Machine-learning estimates, not calculations

With surrogate r2SCAN+rVV10, we obtain for Pnma TiB(101) on Cmc21 MoP2(111) a work of separation (WoS) of 4.36 J/m2.
With surrogate r2SCAN+rVV10, we obtain for Pnma Cr3C2(001) on Fm-3m Au(110) a work of separation (WoS) of 3.08 J/m2.